Co-Ni-Sc compound Co₂Ni₇Sc₃ (P4/mmm, #123) by ML-r²SCAN → estimated band gap 0.00 eV
K₂Zn(WO₄)₂·6H₂O (P2₁/c, #14) by ML-r2SCAN+U → estimated band gap 4.78 eV